Learned estimates of DFT results for known or invented materials:

ML-DFT-r2SCAN predicts that GeZn3 in P63/mmc has an interband ε2 (2 eV) of 41.3.
ML-DFT-r2SCAN gives Bi2MgPdO6 in P21/c a vibrational free energy (200 K) of 45.5 meV/atom.
ML-DFT-r2SCAN predicts that CaScAl4W4 in C2/m has a reflectance (550 nm) of 51.1 %.
ML-r²SCAN+rVV10 predicts that Fm-3m Ir(111) on Pmmn Ag3Sn(100) has a shortest distance across of 2.69 Å.
ML-DFT-r2SCAN gives Sr2MgPt2In in Ibam a reflectance (dip in reflectance) of 38.9 %.
ML-r²SCAN+rVV10 with HSE06 band edges predicts that In on Cd's site in CdTe in P6422 (remark: further charges may be stable) has a transition level below conduction band (+1/0) of 0.00 eV.
ML-r²SCAN+rVV10 predicts that Sc4MgBr6 in Pbam has a highest plasma frequency of 2.65 eV.
ML-r²SCAN+rVV10 and r²SCAN predicts that CaHgRuPbSe2 in P1 has a largest longitudinal d of 22.0 pC/N.